Neither calculated nor measured, every value below is a machine-learned model's estimate of what the named method would find. Some random noise has been added.

Estimated HSE06 puts the association energy (positive = bound) for neutral defects for the Re_Al–H_N center in wurtzite aluminium nitride at 0.9 eV.
In this work, the pair binding energy for neutral defects (> 0 is attractive) for Se on O's site next to W on Si's site in Si2N2O (Cmc21) at the estimated HSE06 level is 1.5 eV.
For reference, the estimated HSE06 binding energy for neutral pair from neutral constituents (> 0 is attractive) for a complex of a substitutional aluminum impurity at the silicon site and interstitial iron (Al_Si–Feᵢ) in 3C-carborundum (F4̄3m) is 2.4 eV.
Q: What is the estimated HSE06 E_bind (neutral pair from neutral constituents, energy cost of separating the pair) for the complex formed by gold at an interstitial site and carbon at an interstitial site (Au_i–C_i) in ZrSiO4 (zirconium(IV) silicate) (I4_1/amd, #141)? A: 1.59 eV.
System: Ru on W's site next to Ti on W's site in 2H-WSe2 (P63/mmc); functional: estimated HSE06; binding energy (positive if they attract) (between neutral defects): 0.9 eV.
With the estimated HSE06 functional, the binding energy of the complex for neutral defects (energy released on pairing) for Pt on In's site next to interstitial Ta in bixbyite In2O3 (Ia-3) works out to 3.2 eV.
With the estimated HSE06 functional, the pair binding energy for Pt on the Te sublattice directly beside an empty Mo lattice site in single-layer MoTe2 (remark: all defects neutral) works out to about 2.08 eV.
Going by estimated HSE06, the association energy (> 0 is attractive) for neutral defects for the N_{i}–Ti_{Ga} complex in CuAu-type In0.5Ga0.5As (ordered alloy structure) should be 2.2 eV.
